Surrogate-model predictions

Cmcm CaTi2O4(001) on Ccce AuSn4(110) | ML-estimated r²SCAN+rVV10 | work of separation 1.32 J m⁻²
rock-salt HoS (100) deposited on hexagonal LaGa2 (10-12) | ML-estimated r²SCAN+rVV10 | work of separation 1.32 J m⁻²
δ-Ni2Si (100) deposited on hexagonal Be (10-10) | ML-estimated r²SCAN+rVV10 | work of separation 4.29 J m⁻²
cubic LaPd3 (100) deposited on hexagonal Y5Ge3 (10-10) | ML-estimated r²SCAN+rVV10 | work of separation 3.48 J m⁻²